Compound & Symmetry & System & Functional & Remark & IP [eV] \\
\hline
Bi$_2$O$_2$Se$_3$Sr$_2$ & C2/m & (20$\bar{1}$) facet & ML-r2SCAN & - & 5.15 \\
Li$_3$S$_4$U & I4/mmm & (112) facet & ML-r2SCAN & - & 5.23 \\
AuNdO$_4$Zn$_2$ & R3m & (11$\bar{2}$0) facet & ML-r2SCAN & 4f levels left out & 4.66 \\
CdGa$_2$O$_4$ & R$\bar{3}$m & (10$\bar{1}$1) facet & ML-r2SCAN & - & 6.16 \\
FeK$_4$Te$_3$ & C2/c & (310) facet & ML-r2SCAN & - & 3.03 \\
In$_2$O$_5$Ti & C2/c & (001) facet & ML-r2SCAN & - & 6.80 \\
BiInTe & R$\bar{3}$m & (0001) facet & ML-r2SCAN+rVV10 & - & 5.16 \\
AcBrMoO$_4$ & P$\bar{1}$ & (001) facet & ML-r2SCAN & - & 7.70 \\
BeHgSSe & R3m & (11$\bar{2}$0) facet & ML-r2SCAN+rVV10 & - & 5.74 \\
Bi$_6$O$_{12}$Ti & P$\bar{1}$ & (211) facet & ML-r2SCAN & - & 5.19 \\
NaSrBr3 & Pnma & (121) surface & ML-r2SCAN & - & 6.84 \\
Na$_4$SSe$_4$W & P2$_1$ & (001) facet & ML-r2SCAN+rVV10 & - & 4.95 \\